Estimates, from a fitted model

# ML-estimated E_g [eV]
Mg0.02Zn0.98Te: 2.31
Na2TiK2S4: 2.86
Sc1.9Fe0.1O3: 4.13
Ba2NdCu2Nb0.3Ta0.7O8: 1.91
RbYSnS4: 2.53
HgBiSe2F: 0.94
Sr4ZrCd2Te2O14: 4.04
CsIn5Hg4Se12: 1.52